compound  symmetry  theory  result
W2Fe3Ge  P63/mmc  ML-r2SCAN  plasma frequency ω_p 2.64 eV
Ca3Ba2Si7  P-62m  ML-r2SCAN  plasma frequency ω_p 2.43 eV
FeTl9Nb4Mn3Eu3  Pmmm  ML-r2SCAN  plasma frequency ω_p 2.23 eV
Cu42Zn6La2Rb3  Amm2  ML-r2SCAN  plasma frequency ω_p 3.69 eV
Cr2As3O12  R-3c  ML-r2SCAN+U  plasma frequency ω_p 0.47 eV
Ni3CsS4  P6/mmm  ML-r2SCAN  plasma frequency ω_p 1.82 eV
Al11Sc4  P-1  ML-r2SCAN  plasma frequency ω_p 3.56 eV
Co4Sc4Ge7  I4/mmm  ML-r2SCAN  plasma frequency ω_p 2.14 eV
Ni3SP  Pmc21  ML-r2SCAN  plasma frequency ω_p 2.87 eV
SbAs2  C2/m  ML-r2SCAN+rVV10  plasma frequency ω_p 3.39 eV
SrPd4Sn4  I4/m  ML-r2SCAN  plasma frequency ω_p 3.02 eV
Ti5InS10  P-1  ML-r2SCAN  plasma frequency ω_p 1.71 eV
Sc7TiNb2N10  R-3m  ML-r2SCAN  plasma frequency ω_p 4.46 eV
HoRuSi  Pnma  ML-r2SCAN, from the Fermi surface  mean plasma frequency 3.13 eV
Fe4Ba3O12  Im-3m  ML-r2SCAN  plasma frequency ω_p 2.77 eV
CoNi6Pb  P4/nmm  ML-r2SCAN  plasma frequency ω_p 4.12 eV
Zr6Pt7Al16  Fm-3m  ML-r2SCAN  plasma frequency ω_p 2.57 eV
Au2IrBiIn2  Pmmn  ML-r2SCAN  plasma frequency ω_p 4.74 eV
AuCuMg21Y11  P21/c  ML-r2SCAN  plasma frequency ω_p 2.12 eV
GaIrCoV  F-43m  ML-r2SCAN  plasma frequency ω_p 1.28 eV
Ni5PdZn6  Cmmm  ML-r2SCAN  plasma frequency ω_p 6.06 eV
ZnTi10Sb5  R3m  ML-r2SCAN  plasma frequency ω_p 1.71 eV
Pb5Pt6Bi5Na4  I4/mmm  ML-r2SCAN  plasma frequency ω_p 3.17 eV
Er3Pa2Mn20Ge18C4  P-3m1  ML-r2SCAN  plasma frequency ω_p 1.56 eV